1. Lu3Zn2Sb3O14 (R-3m): ML-DFT-r2SCAN estimated volume deformation potential of the band gap aV -5.9 eV
2. Cr2 Mg1 S8 V2 (Imm2): ML-DFT-r2SCAN estimated volume deformation potential of the band gap aV 0.7 eV
3. As2 Fe1 La1 O8 (I-4m2): ML-r²SCAN+U estimated volume deformation potential of the band gap aV -4.3 eV
4. Cu1 Mg1 O4 Pd1 (Imma): ML-DFT-r2SCAN estimated volume deformation potential of the band gap aV 0.4 eV
5. Cr2 Mn1 O6 Ti1 (R3): ML-r²SCAN+U estimated volume deformation potential of the band gap aV 0.7 eV
6. Ac1 Bi1 Nb1 O6 (Cmm2): ML-r²SCAN+U estimated volume deformation potential of the band gap aV 0.1 eV
7. ordered LiGaTe1.5Se0.5 (C2): ML-r²SCAN+rVV10 estimated volume deformation potential of the band gap aV -0.3 eV
8. Gd22 La5 O48 Pr5 (P21/m): ML-DFT-r2SCAN (remark: 4f levels left out) estimated volume deformation potential of the band gap aV 0.8 eV
9. Co4 F21 I3 In4 (P21): ML-r²SCAN+U estimated volume deformation potential of the band gap aV -0.2 eV
10. Al8 Bi1 In4 P11 Te1 Zn1 (P-1): ML-DFT-r2SCAN estimated volume deformation potential of the band gap aV -0.3 eV
11. Na2TiF6 (P321): ML-DFT-r2SCAN estimated volume deformation potential of the band gap aV -0.6 eV
12. Ag1 Br6 Fr2 La1 (Fm-3m): ML-r²SCAN+rVV10 estimated volume deformation potential of the band gap aV -0.7 eV
13. CaAl2Si2O8 (C2/c): ML-DFT-r2SCAN estimated volume deformation potential of the band gap aV -4.3 eV
14. Ca1 Cd3 Hg4 O8 (P3m1): ML-r²SCAN+rVV10 estimated volume deformation potential of the band gap aV 0.2 eV
15. In1 Mo2 Na1 O8 (P-3m1): ML-DFT-r2SCAN estimated volume deformation potential of the band gap aV -0.3 eV
16. Lu6 O12 Te1 (R-3): ML-DFT-r2SCAN estimated volume deformation potential of the band gap aV -3.5 eV
17. Cu1 Na1 O7 P2 Rb1 (P21/c): ML-DFT-r2SCAN estimated volume deformation potential of the band gap aV -0.2 eV
18. Ba3SrGa4Al2O12Te (Cm): ML-DFT-r2SCAN estimated volume deformation potential of the band gap aV -3.7 eV
19. Ag1 H1 S1 (P21/m): ML-DFT-r2SCAN estimated volume deformation potential of the band gap aV -0.3 eV
20. MgHg2Cd2S5 (I-4m2): ML-r²SCAN+rVV10 estimated volume deformation potential of the band gap aV -2.0 eV
21. Ba4 O1 Se3 (Pmm2): ML-r²SCAN+rVV10 estimated volume deformation potential of the band gap aV 2.0 eV
22. Ba3FeB9O18 (P63/m): ML-DFT-r2SCAN estimated volume deformation potential of the band gap aV -0.4 eV
23. Y(CN2)Cl (Cmcm): ML-DFT-r2SCAN estimated volume deformation potential of the band gap aV 0.5 eV
24. F10 Sb1 Ta1 (P-62m): ML-r²SCAN+rVV10 estimated volume deformation potential of the band gap aV 0.3 eV
25. Ba1 Cu2 O7 Pt2 (Pnma): ML-DFT-r2SCAN estimated volume deformation potential of the band gap aV -1.1 eV
26. B3 Be2 Ge16 H18 N15 Se4 (P-1): ML-r²SCAN+rVV10 estimated volume deformation potential of the band gap aV 0.6 eV
27. Sb2 Se2 Te1 (R-3m): ML-r²SCAN+rVV10 estimated volume deformation potential of the band gap aV 3.9 eV
28. La2 S5 Zr1 (Pnma): ML-DFT-r2SCAN estimated volume deformation potential of the band gap aV 1.0 eV
29. Mg1 Ni2 O4 (I41/amd): ML-DFT-r2SCAN estimated volume deformation potential of the band gap aV 0.4 eV
30. YScO3 (P63cm): ML-DFT-r2SCAN estimated volume deformation potential of the band gap aV -1.1 eV
31. Cs3 F4 O2 Re1 Se4 (P-1): ML-DFT-r2SCAN estimated volume deformation potential of the band gap aV 0.3 eV
32. Ba1 O20 Ti10 (P-1): ML-r²SCAN+U estimated volume deformation potential of the band gap aV 1.7 eV